- Mo3B2 (space group P4/mbm): ML-r²SCAN αV/3 at 300 K 5.8 10⁻⁶/K
- InxAl1−xP (x = 0.5625)/Si1−xGex (x = 0.875) heterojunction on Ge(110): ML-HSE06 + spin-orbit coupling (remark: this method failed a lab check) valence-band edge of In0.5625Al0.4375P above that of Si0.125Ge0.875 -1.16 eV
- TiRu4Ga5 (space group Cmmm): ML-r²SCAN bulk elastic modulus 196 GPa
- monoclinic CoNiSi2 (space group P21): ML-r²SCAN bulk elastic modulus 216 GPa